Machine-learning estimates, not calculations

estimated r2SCAN+rVV10 predicts that the Ba(110)–ThO2(110) interface (remark: this method failed a lab check: a work of adhesion's change between two substrates) has an ideal work of separation of 0.85 J m⁻².